Neural-network predictions (not simulated directly):

Calculations on amorphous Y73Co20Nb7 oxide with ML-r2SCAN+rVV10 (remark: a learned potential made the glass) yield a ΔE<sub>form</sub> of -3.44 eV per atom.